{"formula": "FeGaGe", "sg": "Fddd, No. 70", "case": "(011) surface plane", "xc": "ML-r2SCAN", "work function Φ [eV]": 4.42}
{"formula": "GeSi2Te5", "sg": "Cmcm", "case": "(001) surface", "xc": "ML-r2SCAN", "work function Φ [eV]": 4.87}
{"formula": "SrZn", "sg": "Cmcm, No. 63", "case": "(041) surface plane", "xc": "ML-r²SCAN+rVV10", "work function Φ [eV]": 2.69}
{"formula": "Mg3Sc3Cu15Ge8", "sg": "Pmmn, No. 59", "case": "(102) surface plane", "xc": "ML-r2SCAN", "work function Φ [eV]": 4.15}